Machine-learned estimates follow: all values approximate what the named method would give, and none is a calculation or measurement. Some random noise has been added.

[ML-estimated HSE06] The defect binding energy (pair and separate parts all uncharged, positive means bound) for the nearest-neighbour configuration of a single Ta atom replacing Sn and Br at a site normally held by O in SnO (P4/nmm) is about 0.2 eV.
If ML-estimated HSE06 is used for substitutional P on the O site and Se occupying one O site on neighbouring sites in α-quartz SiO2, the resulting binding energy (drop in energy from two distant neutral defects to one neutral pair) is 0.2 eV.
For zinc-blende GaAs containing interstitial Mo and interstitial Zr as nearest neighbours, the pair dissociation energy (energy needed to split the neutral pair into isolated neutral defects) expected from ML-estimated HSE06 is 0.70 eV.
Note on the O monovacancy with a single Zr atom replacing La as its nearest neighbour in rhombohedral LaAlO3: pair binding strength (energy by which the neutral pair lies below its separate neutral constituents) with ML-estimated HSE06 is -0.1 eV.
The ML-estimated HSE06 functional places the binding energy (separated minus paired, all defects neutral) for the 1NN complex of one Ru atom in an interstitial position with the C_O substitutional defect in HfSiO4 at 5.54 eV.
The ML-estimated HSE06 prediction for the defect-defect binding energy of the Nb_Ti substitutional defect and a single Co atom replacing Ti in adjacent positions in the rutile TiO2 lattice (remark: all defects neutral) is about 2.7 eV.
